Calculated results with some random noise added

We ran approximate HSE06 on Zn on Ga's site next to interstitial F in wurtzite GaN (P63mc) (remark: Zn_Ga–F_i can rearrange into a lower defect; F_i can rearrange into a lower defect) and found that its complex binding energy ((Zn_Ga–F_i)⁻² from Zn_Ga⁻¹ + F_i⁻¹, positive if bound) is 0.11 eV.
We ran approximate HSE06 on C on O's site next to Sn on Hf's site in monoclinic HfO2 (P21/c) (remark: the host may rearrange around C_O–Sn_Hf(+6); C_O–Sn_Hf(+6) may not be converged; the host may rearrange around C_O(+6); C_O(+6) may not be converged) and found that its complex binding energy (Fermi level at the host's own trapped hole's level, positive if bound) is -0.67 eV.
When a C self-interstitial paired with a substitutional S impurity at the C site in 4H-SiC (No. 186) is calculated with approximate HSE06 (remark: S_C–C_i(0) has rearranged away from the named sites), the complex binding energy ((S_C–C_i)⁰ from S_C⁺¹ + C_i⁻¹, positive if bound) is 3.14 eV.